These notes report only estimates from a machine-learned model of what the named methods would give, not calculations or measurements. Some random noise has been added.

For reference, the ML-predicted r2SCAN+rVV10 relaxed work of adhesion for the Ag(001)/rutile-type GeO2(100) interface after the addition of Cl at a dose of 1.2e15 cm^-2 (remark: this method failed a lab check: a work of adhesion's change between two substrates) is 0.4 J/m².
In ML-predicted r2SCAN+rVV10, the work of adhesion (energy per area to part the interface into relaxed surfaces, leaving the impurity where the energy is lower) associated with an interface holding C at 1/4 monolayer coverage between Ni(001) and ilmenite-type MgTiO3(10-14) (remark: this method failed a lab check: a work of adhesion's change between two substrates) is about 1.2 J/m2.
Based on ML-predicted HSE06, the pair binding energy for the 1NN complex of an extra Li atom on the monolayer with the Ni-on-W substitution in monolayer WSe2 (remark: all defects neutral) is estimated at 1.92 eV.
The ML-predicted r2SCAN prediction for the energy of segregation (dopant at the optimal interface site minus dopant in the semiconductor) of Fe at an interstitial site at the interface of Si(110) with an overlayer of MoN (remark: an idealized interface) is about -0.84 eV.
With the ML-predicted HSE06 functional, the neutral complex binding energy for a pair of adjacent defects in SiGe, ordered as zinc blende (the real alloy is random) comprising interstitial S and substitutional Cr on the Si site works out to about 1.5 eV.
ML-predicted HSE06 pairing energy (isolated neutral defects minus neutral pair, positive if bound) for Y2O3 containing interstitial Ru and the Ni_Y substitutional defect as nearest neighbours: 1.88 eV.
ML-predicted HSE06 | the first-neighbour pair formed by a single Sn atom replacing Ge and an extra C atom between lattice sites in SiGe (F-43m) (remark: all defects neutral) | defect-pair binding energy | 0.4 eV
Density functional theory with ML-predicted HSE06 puts the neutral-pair binding energy (positive when the pair is more stable than its separate neutral parts) for a pair of adjacent defects in polar orthorhombic HfO2 comprising one Cu atom in an interstitial position and the Cr_i defect at 0.5 eV.
If ML-predicted HSE06 is used for Ru at an interstitial site and substitutional Mo side by side in Ge, the resulting neutral-pair binding energy is 1.75 eV.
The ML-predicted r2SCAN value of the interfacial dopant segregation energy for interstitial Pd at the interface that Si(001) forms with V3Ir (remark: an idealized interface) is -1.8 eV.
For the work of separation after relaxation for Zn(0001) on MoSi2(110) (molybdenum disilicide structure) with an amount of N equivalent to 0.38 ML trapped beneath the film (remark: this method has passed no lab check, and failed one on pairs that react), the ML-predicted r2SCAN+rVV10 value is 1.1 J/m².
The pairing energy (isolated neutral defects minus neutral pair, positive if bound) that ML-predicted HSE06 assigns to the N interstitial taken up by the Si vacancy in SiGe (F-43m) is 2.4 eV.
For Ti(0001) deposited over 0.64 ML of F on WC-ended W2C(110) (ζ-Fe2N structure) (remark: this method has passed no lab check, and failed one on pairs that react), the ML-predicted r2SCAN+rVV10 interfacial work of separation (both surfaces relaxed, impurity retained by the one that binds it more strongly) is 3.2 J/m2.
The ML-predicted r2SCAN value of the relaxed work of separation (impurity left on the energetically preferred surface) for α-MoB-type WB(112) coated with Cr(110), with a sheet density of 1.3e15 C atoms per cm² at the boundary (remark: not checked against measurements) is 2.14 J/m².
ML-predicted r2SCAN puts the interfacial segregation energy for a single Sn atom replacing Si at the interface of YC2 on Si(110) (remark: an idealized interface) at about -0.61 eV.
